Zr2GaRePb2O13 (No. 2); ML-DFT (r2SCAN); density of states effective mass for electrons 1.36 m_e
C6H8ClLiN2 (C2/c); ML-r2SCAN+rVV10; density of states effective mass for electrons 6.4 m_e